lead(111) on top of osmium diboride (210) (ruthenium diboride structure); ML-r²SCAN+rVV10 (remark: this method failed a lab check); work of separation (WoS) 1.60 J/m2
iridium(001) on top of Ti-terminated titanium aluminum carbide 312 (0001) (312 MAX structure); ML-r²SCAN+rVV10 (remark: this method failed a lab check); work of separation (WoS) 6.53 J/m2
rhodium(111) on top of B-terminated hafnium diboride (0001) (aluminium diboride structure); ML-r²SCAN+rVV10 (remark: this method failed a lab check); work of separation (WoS) 5.24 J/m2
CoAl(110) on RhSi(001) (FeSi structure); ML-r²SCAN+rVV10 (remark: this method failed a lab check); work of separation (WoS) 3.30 J/m2
platinum(111) on top of pentamolybdenum trisilicide (101) (W5Si3 structure); ML-r²SCAN+rVV10 (remark: this method failed a lab check); work of separation (WoS) 4.65 J/m2
strontium(001) on top of tantalum monoboride (111) (CrB structure); ML-r²SCAN+rVV10 (remark: this method failed a lab check); work of separation (WoS) 1.81 J/m2
silver(111) on top of YLF(101) (scheelite structure); ML-r²SCAN+rVV10 (remark: this method failed a lab check); work of separation (WoS) 0.38 J/m2
nickel(111) on top of indium oxide (0001) (corundum structure); ML-r²SCAN+rVV10 (remark: this method failed a lab check); work of separation (WoS) 1.47 J/m2
platinum(001) on top of copper aluminum oxide (01−12) (delafossite structure); ML-r²SCAN+rVV10 (remark: this method failed a lab check); work of separation (WoS) 1.51 J/m2
Os(0001) on MgAl2O4(001) (spinel structure); ML-r²SCAN+rVV10 (remark: this method failed a lab check); work of separation (WoS) 0.87 J/m2
tantalum(110) on top of dimolybdenum boride (101) (CuAl2 structure); ML-r²SCAN+rVV10 (remark: this method failed a lab check); work of separation (WoS) 5.25 J/m2
titanium nitride (001) on top of Si-terminated pentamolybdenum trisilicide (110) (W5Si3 structure); ML-r²SCAN+rVV10 (remark: this method failed a lab check); work of separation (WoS) 1.62 J/m2
Sb(0001) on Mo2C(111) (ζ-Fe2N structure); ML-r²SCAN+rVV10 (remark: this method failed a lab check); work of separation (WoS) 1.99 J/m2
Cd(0001) on BaO(110) (rock salt structure); ML-r²SCAN+rVV10 (remark: this method failed a lab check); work of separation (WoS) 0.98 J/m2
CuZn(110) on top of titanium disilicide (010) (C54 structure); ML-r²SCAN+rVV10 (remark: this method failed a lab check); work of separation (WoS) 2.68 J/m2
scandium trialuminide (111) on top of yttrium fluoride (010) (β-YF3 structure); ML-r²SCAN+rVV10 (remark: this method failed a lab check); work of separation (WoS) 0.41 J/m2